Estimated by a model fitted to DFT

| Crystal | Symmetry | Case | Method | Result |
|---|---|---|---|---|
| monoclinic HfO2 | P21/c | complex formed by a vanadium interstitial and C incorporated on the O sublattice | surrogate HSE | binding energy for EF at the CBM (energy cost of separating the pair) 0.11 eV |
| 4H-SiC | P63mc | extra H atom between lattice sites directly beside the Sc_Si substitutional defect | ML-predicted HSE06 | binding energy (positive if they attract) (Sc_Si(-1) + H_i(+1) → Sc_Si–H_i(0)) 1.69 eV |
| wurtzite AlN | P63mc | 1NN complex of a single Ni interstitial with a single La atom replacing Al | ML-estimated HSE06 | binding energy for E_F pinned at mid-gap 0.33 eV |